Rb2Al2P2O (space group C2/m)
functional: ML-r²SCAN
ion-clamped dielectric constant: 4.7